Approximate values from a learned model for real and hypothetical materials (not simulated directly)

the a-SiO₂/a-HfO₂ interface with Al–Sm oxide interlayer (cation ratio 50:50) was studied in ML-r²SCAN (remark: a learned potential made the glass; this method failed a lab check; the HfO2 is largely crystalline), where its shift in threshold voltage equals -0.253 V.
the BeCu/6H-SiC(0001) interface was studied in ML-r2SCAN with HSE06 band edges (remark: this method failed a lab check), where its electron injection barrier equals 1.10 eV.
amorphous Nb33In26Al21Si20 oxide was studied in ML-r2SCAN+rVV10 (remark: a learned potential made the glass), where its E_form equals -2.70 eV/atom.
Within ML-r2SCAN+rVV10, a (001)-oriented Sr₂GeTe₂S₂ surface (P2₁/m, #11) is found to have an IP of 3.90 eV.